formula & symmetry & functional & remark & result \\
\hline
PtNi$_{3}$Zr$_{4}$O$_{12}$ & P$\bar{1}$ & ML-r2SCAN+U & - & cell volume per atom 11.2 Å^3/atom \\
AuPt$_{2}$Y$_{8}$NaO$_{4}$ & Cmm2 & ML-DFT (r2SCAN) & - & E-modulus 106 GPa \\
TlNb$_{2}$Sr$_{3}$BO$_{11}$ & C2/c & ML-hybrid DFT (HSE06) & - & α$_{el}$ 30.1 Å³ per formula unit \\
La2PdCu3 & Fmmm & ML-DFT (r2SCAN) & - & calculated density 7.55 g/cc \\
Mg$_{2}$HfSc$_{5}$ & Pbam & ML-DFT (r2SCAN) & - & ε$_{2}$ at 1 eV excluding the intraband (Drude) term 36.4 \\
U$_{2}$AcCs$_{3}$Se$_{6}$ & P$\bar{1}$ & ML-r2SCAN+rVV10 shifted to the HSE06 gap & - & photon energy hν at the 10 per micron onset of direct absorption 1.43 eV \\
Zn$_{2}$K$_{3}$AsO$_{6}$ & C2/m & ML-r2SCAN with spin–orbit coupling & - & conduction-band spin-splitting coefficient α 0.0000 eV Å \\
LiAsSe$_{2}$ & Pnma & ML-DFT (r2SCAN) & - & calculated density 4.30 g/cc \\
Ca3Mg14Zn3Ga3Pt & I4mm & ML-DFT (r2SCAN) & - & cell volume per atom 21.7 Å^3/atom \\
Sr$_{3}$Te$_{2}$S(1 0 3) & Immm & ML-r2SCAN+rVV10 & - & predicted energy gap at the surface 2.02 eV \\
PbZr9O20 & P1 & ML-r2SCAN shifted to the HSE06 gap & - & refractive index at 589 nm 2.21 \\
C$_{12}$H$_{21}$F$_{2}$NO$_{3}$Ti & P2$_{1}$ & ML-r2SCAN+rVV10 shifted to the HSE06 gap & - & birefringence (λ = 589 nm) 0.097 \\
HgCdTe (Hg fraction 0.125)/HgMgTe (Hg fraction 0.25) interface on InSb(110) & - & ML-HSE06 with spin–orbit coupling & - & predicted bandgap of Hg$_{0.125}$Cd$_{0.875}$Te 0.97 eV \\
YZn$_{12}$ on top of SiGe(100) & - & ML-r2SCAN with HSE06 band edges & this method failed a lab check & p-type SBH 0.48 eV \\
Pd$_{3}$Th$_{3}$Sb$_{4}$ & I$\bar{4}$3d & ML-DFT (r2SCAN) & - & bandgap pressure coefficient α$_{P}$ -1 meV/GPa \\
La3Ga2CoO9 & P-3m1 & ML-DFT (r2SCAN) & - & universal elastic anisotropy index 0.040 \\
V$_{3}$AgO$_{9}$ & C222$_{1}$ & ML-DFT (r2SCAN) & - & highest zone-centre LO frequency 1062 cm^-1 \\
LiCs$_{2}$AsO$_{4}$ & Cmc2$_{1}$ & ML-DFT (r2SCAN) & - & cell volume per atom 18.9 Å^3/atom \\
CaRhCuGa & Pmmm & ML-DFT (r2SCAN) & - & transverse acoustic velocity 2.27 km/s \\
BiLuTeO$_{6}$ & Cm & ML-r2SCAN+U shifted to the HSE06 gap & - & long-wavelength birefringence 0.050 \\
Y2NbRu5Si2 & P4/mbm & ML-DFT (r2SCAN) & - & cell volume per atom 16.2 Å^3/atom \\
Cr4GaSbS9 & Aea2 & ML-DFT (r2SCAN) & - & E$_{g}$ (r2SCAN, no SOC) 1.17 eV \\
VRuIr6 & Pm-3m & ML-DFT (r2SCAN) & - & localised surface plasmon Q factor (−ε$_{1}$/ε$_{2}$) for 633 nm light 0.31 \\
Ir$_{4}$Sn$_{2}$Ni$_{2}$Zn$_{4}$Zr & Cmmm & ML-DFT (r2SCAN) & - & product of resistivity and electron mean free path along the least favourable axis 29.1 ×10⁻¹⁶ Ω m² \\